These calculated values have been blurred a little, so none is exact.

The upper-bound migration barrier for 3D percolation that approximate r²SCAN assigns to Si diffusing interstitially in β-Ga$_{2}$O$_{3}$ (4+ charge state) (remark: In r2SCAN a form with the displaced host atom further from the guest, or the host further rearranged, lies up to 0.2 eV below the lowest compact form) is 2.98 eV.
The value we adopt for the approximate r²SCAN (1+/0) thermodynamic transition level above the valence band edge of a Ca$_{\mathrm{Zr}}$-N$_{\mathrm{O}}$ pair in m-ZrO$_{2}$ (remark: the host may rearrange around Ca_Zr–N_O(0)) is about 1.36 eV.
Applied to substitutional Mg on Ge or Si sites at the Ge/Si$_{0.25}$Ge$_{0.75}$(001) interface (1.59 × 10¹⁴ atoms per square centimeter) (remark: the alloy is an ordered stand-in), approximate r²SCAN gives the interfacial segregation energy relative to bulk Si$_{0.25}$Ge$_{0.75}$ as -0.23 eV.
At the approximate HSE level, the metastable (3+/2+) thermodynamic transition level below the conduction band edge for an In$_{\mathrm{Ga}}$-N$_{\mathrm{O}}$ pair in beta-Ga$_{2}$O$_{3}$ is 3.49 eV.
With exchange and correlation described by approximate HSE, the pairing energy (neutral pair from neutral constituents, positive = bound) for a Mg$_{\mathrm{B}}$-v$_{\mathrm{B}}$ pair in cubic BN (remark: Mg_B–v_B(0) can rearrange into a lower defect; Mg_B–v_B can rearrange into a lower defect) is about 1.79 eV.
The approximate r²SCAN result for the activation energy of the diffusion coefficient of Au migration by the vacancy mechanism in Ir (Fm-3m, fcc, on Ir's site, paired with a vacancy of Ir) is about 3.95 eV.
Going by approximate r²SCAN, the activation energy of the diffusion coefficient for v$_{\mathrm{Pt}}$-mediated Co$_{\mathrm{Pt}}$ diffusion in fcc Pt (remark: In r2SCAN the guest polarises the host, so that the supercell has 24 Bohr magnetons at the lowest form, and 20 at the saddle; The program warned of saddle_point at the lowest form or on the highest hop, so an electronic state may not be the lowest) should be about 1.4 eV.
The electron Schottky barrier that approximate r²SCAN+rVV10 with HSE06 band edges assigns to a monoclinic Co$_{2}$Al$_{9}$(001)/h-YInO$_{3}$(10$\bar{1}$0) Schottky contact (remark: this method failed a lab check: a barrier's change between two metals on one substrate) is -0.37 eV.
If approximate HSE is used for a F$_{\mathrm{O}}$-v$_{\mathrm{O}}$ pair in hexagonal La$_{2}$O$_{3}$, the resulting metastable (1+/0) thermodynamic transition level below the conduction band edge is about 0.18 eV.
The entry for S migration by the interstitial mechanism in Si2N2O (Cmc21, orthorhombic, charge 0) records the approximate r²SCAN upper-bound migration barrier for 3D percolation as 3.49 eV.
If you need the free energy of grain boundary segregation for the Mg impurity in Pt at T = 500 K, approximate r²SCAN gives about 0.11 eV.
Evaluating the interface segregation energy E$_{seg}$ with respect to bulk Ge for the GaAs/Ge(110) heterojunction with Sb replacing an interfacial Ge atom (1.46 × 10¹⁴ atoms per square centimeter) with approximate r²SCAN gives about -0.1 eV.
The approximate r²SCAN value of the relative energy (P-site substitution in the 6th InP atomic layer vs. main interfacial site) for the C-for-As or C-for-P substitution at the heterointerface of In$_{0.5}$Ga$_{0.5}$As on (001)-oriented InP (1.43 × 10¹⁴ atoms per square centimeter) is about 0.17 eV.
